Learned estimates of DFT results for possibly hypothetical materials (not calculations):

With ML-r²SCAN, we obtain for monoclinic Zr3Rh2Si4 in C2/m, no. 12 a reflectance at 650 nm of 53 %.